Neural-network predictions

When the cubic Ru₆CoAl(210) surface (space group Pm3̄) is calculated with ML-r2SCAN, the vacuum work function is 4.68 eV.

We ran ML-r2SCAN on tetragonal Sr₂Zn₃In₅ (space group P4̄m2) and found that its predicted electronic band gap is 0.00 eV.

We ran ML-r2SCAN with HSE06 band edges on a substitutional B impurity at the Si site (BSi) in monoclinic lanthanum monosilicate (La₂SiO₅) (space group C2/c) (in the growth that favours it most) (remark: further charges may be stable) and found that its defect formation energy E^f for a mid-gap Fermi level is 0.23 eV.

We ran ML-r2SCAN on the hexagonal LaAuGe(112̄0) surface (space group P6̄m2) and found that its DFT-r2SCAN CO adsorption energy is -1.26 eV.

When orthorhombic AgNb₆Cl₁₉ (space group Pmma) is calculated with ML-r2SCAN+rVV10, the K0 is 25.2 GPa.

When the tetragonal MnGaAs₂(101) surface (space group I4̄2d) is calculated with ML-r2SCAN, the vacuum work function is 5.06 eV.

We ran ML-r2SCAN on the rhombohedral Pd₅Pt(0001) surface (space group R3̄m) and found that its vacuum work function is 5.22 eV.

When monoclinic Cu₃PSe₃S (space group Cm) is calculated with ML-r2SCAN+rVV10, the effective hole mass is 0.58 m₀.